Sc3InN(111)/Cd2GeAs4(100) junction
functional: ML-r2SCAN+rVV10
shortest nearest-neighbour distance across the interface: 2.59 Å